Rough figures, taken from calculations and perturbed at random.

The work of separation that approximate r2SCAN+rVV10 assigns to an I4̄2m NiSi₃P₄(101)/P6₃/mmc MnTe(101̄2) junction is about 1.09 J/m².
If approximate r2SCAN+rVV10 is used for Pm-3m HoMg(100) on Fm-3m NdSe(100), the resulting work of separation is 0.63 J/m².
The approximate r2SCAN+rVV10 value of the work of separation for an I4/mcm BaTe₂(101)/Imma MgB₇(001) junction is about 1.6 J/m².
Applied to P21/c SrNb2O6(010) on F-43m GaSb(110), approximate r2SCAN+rVV10 gives the work of separation as 0.0 J/m².
Method: approximate r2SCAN+rVV10; property: work of separation; structure: an I4₁md NbP(101)/P6₃/mmc Sc₂O₂S(0001) junction (remark: this method failed a lab check: work of separation); value: 1.42 J/m².
Property: work of separation; system: Rh(111) bonded to NiSi(011) (remark: this method failed its lab check); approximate r2SCAN+rVV10 value: 4.3 J/m².
The work of separation for a Fm3̄m Ac(111)/C2/m TaAs₂(100) junction, according to approximate r2SCAN+rVV10, is 2.44 J/m².
Here the work of separation for a Pm3̄m Ni₃Ge(111)/P6₃/mmc Ti(0001) junction is given by approximate r2SCAN+rVV10 as 4.72 J/m².
If you need the work of separation for a Fm3̄m DyH₂(111)/P4/mmm TiAl(101) junction, approximate r2SCAN+rVV10 gives 1.94 J/m².
Approximate r2SCAN+rVV10 | a P6₃/mmc MoS₂(0001)/Fm3̄m CaTe(100) junction | work of separation | about 0.32 J/m²
Using approximate r2SCAN+rVV10, we find that the work of separation for a Pm3̄m LaB₆(111)/P3̄m1 ZrS₂(0001) junction (remark: this method failed a lab check: work of separation) is about 0.68 J/m².
The approximate r2SCAN+rVV10 number for the work of separation of a P6₃/mmc WB₂(101̄2)/P2₁/c Ba₂TiO₄(001) junction (remark: this method failed a lab check: work of separation) is about 1.2 J/m².
